Estimated by a model fitted to DFT

Compound & Functional & Remark & Work of separation W_sep [J/m²] \\
\hline
Sn (100) [I41/amd]/CdS (110) [F-43m] interface & ML-estimated r2SCAN+rVV10 & this method failed a lab check: work of separation & 0.6 \\
Bi (0001) [R-3m]/TbZn (111) [Pm-3m] interface & ML-estimated r2SCAN+rVV10 & - & 1.96 \\